At the ML model of the study of adsorption in HSE06 (starting from r²SCAN+rVV10's structures) level, the (010) surface plane of Ag2ZrK2TeS3 (Imm2, No. 44) shows an adsorption energy of H by HSE06 of 1.17 eV.
At the ML-RPBE level, the (31-2) surface of YCu2S3 (C2/m) shows an adsorption energy of OOH by RPBE of 3.56 eV.